Sr12Cr6In9Ni13 (Amm2) by ML-r2SCAN => interband ε_2 at 1.5 eV 20.9
B2CrV2 (P4/mbm, tetragonal) by ML-r2SCAN => interband ε_2 at 1.5 eV 32.4
Al2CoSe4 (P-3m1, trigonal) by ML-r2SCAN+rVV10 => interband ε_2 at 1.5 eV 1.61
AlCoMnPt (F-43m, cubic) by ML-r2SCAN => interband ε_2 at 1.5 eV 7.9
AsOPrSe (Fmmm, orthorhombic) by ML-r2SCAN => interband ε_2 at 1.5 eV 3.10
Ca4In3Sn (P4/mmm) by ML-r2SCAN => interband ε_2 at 1.5 eV 17.1
Hf6PtSn2 (Pmm2, orthorhombic) by ML-r2SCAN => interband ε_2 at 1.5 eV 23.3
AuNa4Tl (Fmmm, orthorhombic) by ML-r2SCAN => interband ε_2 at 1.5 eV 20.5
SeThTi (I4/mmm, tetragonal) by ML-r2SCAN => interband ε_2 at 1.5 eV 25.0
Pd2Pt9Rh (P4/mmm, tetragonal) by ML-r2SCAN => interband ε_2 at 1.5 eV 33.3
Pd3Pt9Sr4W (P2_1/c, monoclinic) by ML-r2SCAN => interband ε_2 at 1.5 eV 32.1
HfTaGe2Sb2 (P4mm) by ML-r2SCAN => interband ε_2 at 1.5 eV 14.9
Ag13In2Pt3Sn12Zn3 (R32, rhombohedral) by ML-r2SCAN => interband ε_2 at 1.5 eV 31.0
La6Zn2B2Pd19 (R3m) by ML-r2SCAN => interband ε_2 at 1.5 eV 23.2
C3HfLa3P (R3m, rhombohedral) by ML-r2SCAN => interband ε_2 at 1.5 eV 14.1
Ba2Ge4Ir3V (P-4m2, tetragonal) by ML-r2SCAN => interband ε_2 at 1.5 eV 21.9
Fe3WZn3 (Cmmm, orthorhombic) by ML-r2SCAN => interband ε_2 at 1.5 eV 29.7
LaPd5Sb2 (Immm, orthorhombic) by ML-r2SCAN => interband ε_2 at 1.5 eV 18.3
NdPt3YZn (P3, trigonal) by ML-r2SCAN => interband ε_2 at 1.5 eV 20.7
CaBa2YBi4 (C2) by ML-r2SCAN+rVV10 => interband ε_2 at 1.5 eV 7.1
SrMn2Sn2 (C2/m) by ML-r2SCAN => interband ε_2 at 1.5 eV 18.3
GaInLa4 (P4/mmm, tetragonal) by ML-r2SCAN+rVV10 => interband ε_2 at 1.5 eV 30.6
AlTiV (P6_3/mmc, hexagonal) by ML-r2SCAN => interband ε_2 at 1.5 eV 30.3
Au6TeZn (P-3, trigonal) by ML-r2SCAN => interband ε_2 at 1.5 eV 30.9